Q: What does ML-r2SCAN meta-GGA give for Li6Nb9Zn4Rh2 in C2/m?
A: The min. plasma freq. is 1.99 eV.

Task: estimate the ML-r2SCAN meta-GGA result for Sr3PtGa3 in C2/m.
Answer: min. plasma freq. 1.56 eV

Task: estimate the ML-r2SCAN+rVV10 result for monoclinic MoV$_{3}$Se$_{8}$ in Pm.
Answer: min. plasma freq. 0.20 eV

Q: What does ML-r2SCAN meta-GGA give for tetragonal ZnLa$_{7}$ in P4/mmm?
A: The min. plasma freq. is 2.23 eV.

Q: What does ML-r2SCAN meta-GGA give for hexagonal F$_{2}$PdCuP$_{2}$ in P$\bar{6}$m2?
A: The min. plasma freq. is 1.72 eV.

Task: estimate the ML-r2SCAN meta-GGA result for monoclinic Hf$_{12}$Si$_{3}$Sn$_{2}$Ge$_{4}$N$_{3}$ in Cm.
Answer: min. plasma freq. 1.90 eV

Task: estimate the ML-r2SCAN meta-GGA result for monoclinic Pd$_{8}$Cu$_{12}$NbZr$_{6}$ in C2/m.
Answer: min. plasma freq. 2.05 eV

Task: estimate the ML-r2SCAN meta-GGA result for tetragonal RhBaBN in P4/nmm.
Answer: min. plasma freq. 0.65 eV

Q: What does ML-r2SCAN meta-GGA give for trigonal Ir$_{6}$YGe$_{3}$Si in P$\bar{3}$m1?
A: The min. plasma freq. is 2.91 eV.

Task: estimate the ML-r2SCAN meta-GGA result for Ba2PdIn3 in Cm.
Answer: min. plasma freq. 1.99 eV

Q: What does ML-r2SCAN meta-GGA give for tetragonal MgLa$_{3}$F$_{2}$ in P4/mmm?
A: The min. plasma freq. is 2.92 eV.

Q: What does ML-r2SCAN meta-GGA give for rhombohedral AuPtPdSi in R3m?
A: The min. plasma freq. is 5.34 eV.

Task: estimate the ML-r2SCAN meta-GGA result for monoclinic Pt$_{2}$Ag$_{6}$Mg$_{3}$ in C2/m.
Answer: min. plasma freq. 5.82 eV

Task: estimate the ML-r2SCAN meta-GGA result for Pd6Au3Ga in P21/m.
Answer: min. plasma freq. 3.63 eV

Q: What does ML-r2SCAN meta-GGA give for tetragonal Y$_{16}$Si$_{11}$Te in P$\bar{4}$?
A: The min. plasma freq. is 1.14 eV.

Q: What does ML-r2SCAN meta-GGA give for CeGaGe2 in Cmcm?
A: The min. plasma freq. is 1.70 eV.